Properties predicted by machine learning for materials that may not exist.

Calculations on Ba₂Pd₅W₄S₁₄ (space group #2) with ML-r2SCAN meta-GGA yield an electron effective mass m* of 2.3 m_0. With ML-r2SCAN+rVV10, we obtain for BSe (space group #36) a hole effective mass of 0.6 m_0. With ML-r2SCAN+rVV10 with HSE06 band edges, we obtain for P-3m1 BaMg2Sb2(0001) on P21/c La2SiO5(100) a barrier height for holes going from the film to the substrate of 3.8 eV. With ML-r2SCAN+D3, we obtain for a-S-As-Ga (17 at.% As and 8 at.% Ga, balance S) (remark: a learned potential made the glass) an estimated electronic gap not counting tail states of 1.8 eV. Calculations on amorphous Se97Ta3 oxide with an ML model of a learned potential yield a mass per unit volume of 3.8 g/cm3. Calculations on InF₃ (space group #204) with ML-r2SCAN meta-GGA yield a hole effective mass of 5 m_0. Calculations on R-3m Ba3V2O8(0001) on Fm-3m BaF2(111) with ML-r2SCAN+rVV10 with HSE06 band edges yield a barrier height for holes going from the film to the substrate of 2.6 eV. With an ML model of a dielectric-dependent hybrid + spin-orbit coupling, we obtain for β-Al1.5Ga0.5O3/β-AlIn0.5Ga0.5O3 on β-Al0.75Ga1.25O3(001) (remark: this method failed a lab check) a barrier height for electrons going from the first layer to the second layer of -1.3 eV. With ML-HSE06 hybrid DFT, we obtain for Cs3SnPSe7 (space group P-1) an estimated E_gap of 2.5 eV. With ML-HSE06 hybrid DFT, we obtain for PbNi₂O₃ (space group #59) a ΔH_f of -1.1 eV per atom. Calculations on H₃₂PtC₂₄Br₄N₂O₁₃ (space group #14) with ML-r2SCAN+rVV10 yield a ΔH_f of -0.4 eV per atom. Calculations on antisite lithium on the niobium sublattice in Li₃NbSe₂S₂ (space group #35) with ML-r2SCAN+rVV10 with HSE06 band edges (remark: further charges may be stable) yield a (+1/0) donor level above the valence band of 1.0 eV. Calculations on Sc₅N₇ (space group #123) with ML-r2SCAN meta-GGA yield a shear modulus μ of 66 GPa. Calculations on NaCdScSe3 (space group Cm) with ML-r2SCAN+rVV10 yield an estimated E_gap of 1.7 eV. With ML-r2SCAN+rVV10, we obtain for paired Al-on-Te and Te-on-Al antisites in Al₂TeSe₂ (space group #91) (charge: 0) a site-exchange energy for two neighboring atoms of 5.1 eV. Calculations on β-Al₁.₂₅In₀.₂₅Ga₀.₅O₃/β-Ga₁.₂₅Al₀.₇₅O₃ (substrate: β-Al₀.₅Ga₁.₅O₃(001)) with an ML model of a dielectric-dependent hybrid + spin-orbit coupling (remark: this method failed a lab check) yield a barrier height for holes going from the first layer to the second layer of -0.1 eV. With ML-r2SCAN meta-GGA, we obtain for ordered Ga₀.₂Al₀.₈As(110) (space group #121) (from the bulk band edges) a valence band maximum below the vacuum level of 5.5 eV. Calculations on LaVO₃(111) (space group #62) with ML-r2SCAN meta-GGA yield an E_surf of 1.4 J/m2. Calculations on Hf₁₅SnO₃₂(13̄2) (space group #1) (from the bulk band edges) with ML-r2SCAN meta-GGA yield a valence band maximum below the vacuum level of 7.0 eV. With ML-r2SCAN+rVV10, we obtain for a-Se-Ge-S (34 at.% Ge and 7 at.% S, balance Se) (remark: a learned potential made the glass) a Young's modulus E of 16 GPa. With ML-HSE06 hybrid DFT, we obtain for BaTeO₄(210) (space group #62) (from the bulk band edges) a valence band maximum below the vacuum level of 8.5 eV. Calculations on phosphorus replacing sulfur in ordered CdSe₀.₅S₀.₅ (space group #156) with ML-r2SCAN with HSE06 band edges (remark: further charges may be stable) yield a (0/-1) acceptor level above the valence band of 0.6 eV. With ML-r2SCAN+U, we obtain for KTiO₃ (space group #148) a hole effective mass of 7 m_0. Calculations on the (110) surface of Zr2AgZn (space group P4mm) with ML-r2SCAN meta-GGA yield a work function φ of 4.1 eV. With ML-HSE06 hybrid DFT, we obtain for BaSnF₆ (space group #225) a high-frequency dielectric constant of 1.9. Calculations on Tl₂Sn₂O₃(111) (space group #15) with ML-r2SCAN+rVV10 yield a valence band maximum below the vacuum level of 4.3 eV. Calculations on Mg₈In₆O₁₇ (space group #12) with ML-G0W0 with spin-orbit coupling yield an estimated E_gap of 4.5 eV. Calculations on bilayer phosphorus with ML-r2SCAN+rVV10 (remark: this method failed a lab check) yield a work of adhesion (W_ad) of 0.37 J/m2. With ML-r2SCAN+U and HSE06, we obtain for AlVGaAsO₆ (space group #5) a static ε_r of 10. Calculations on BeSiN₂ (space group #156) with ML-HSE06 hybrid DFT yield an estimated E_gap of 5.2 eV. With ML-r2SCAN meta-GGA, we obtain for SrYGa3O7 (space group Cmm2) a hole effective mass of 4 m_0. Calculations on La₂ThScNi₄ (space group #25) with ML-r2SCAN meta-GGA yield a shear modulus μ of 19 GPa.